Estimates, from a fitted model

# ML-estimated energy gap [eV]; ML-estimated compression modulus [GPa]; ML-estimated H_V [GPa]; ML-estimated atomic volume [Å³]; ML-estimated Debye temperature [K]
CdZn4Dy4Se11: 2.10, 53, 2.54, 25.0, 222
SnCs2S4: 2.64, 14.7, 1.07, 33.5, 144
TlB0.7C0.3P2O6: 4.89, 35.9, 4.51, 14.33, 304
Bi2Se0.1Te2.9: 0.19, 35.1, 1.01, 33.6, 161
Ba0.9Mn0.1ZnGeS4: 3.04, 41.0, 2.77, 24.7, 255
Co2.9Zn0.1O4: 1.69, 226, 12.9, 9.36, 536
Nd3Ba4S8Cl: 2.81, 51, 2.55, 28.5, 244
CuYBaS3: 2.41, 58, 2.85, 23.0, 286
Li3As0.98P0.02O4: 6.07, 63, 3.51, 10.46, 555
PbK6S5: 2.02, 20.0, 0.87, 30.7, 200
CoSrSF: 1.16, 71, 3.21, 16.79, 319
Ag0.55Ga0.1Ge0.9S2: 2.36, 35.7, 2.32, 22.3, 236
Pb0.99Ca0.01BO2Br: 3.91, 40.2, 2.03, 17.69, 199
Cu6Si5AsCl: 1.22, 98, 6.3, 15.40, 369
Li2In2As0.1Si0.9S6: 3.50, 34.3, 2.55, 21.9, 279
Bi2Pr3Cs7S11: 2.13, 27.5, 1.39, 33.4, 170
Y0.97Sc0.03N: 1.76, 175, 15.2, 14.40, 594
AgCdPSe4: 2.00, 36.6, 1.93, 24.8, 183
Cs2Nd2P2W3O18: 3.84, 81, 5.8, 14.73, 324
Li0.4Nb3Tl0.6Te2O12: 3.37, 72, 5.1, 14.31, 335
RuMgCl6: 1.72, 14.2, 1.79, 23.7, 199
CdLa2Se4 [No. 220]: 1.93, 61, 2.26, 27.4, 207
Rb3SiS3: 3.68, 19.1, 1.03, 30.4, 190
TaKSe2O7: 4.52, 29.4, 2.96, 15.62, 277
BiLuTe2O9: 3.11, 102, 6.2, 13.06, 347
CaSn0.08Ti0.92N2: 1.78, 122, 8.7, 13.38, 510
Y0.92Gd0.08VSe2O8: 2.62, 64, 4.92, 13.00, 380
Si0.09Ge0.91: 0.81, 77, 7.1, 22.3, 374
K2Na4SO6 [P-3m1]: 4.97, 41.7, 1.74, 14.67, 389
CuSnTe4Rh: 0.23, 48.0, 2.43, 26.0, 183
N0.85O0.15: 3.83, 7.8, 1.06, 13.64, 196
Cs0.1Rb1.9Te: 3.01, 12.8, 0.359, 49.5, 118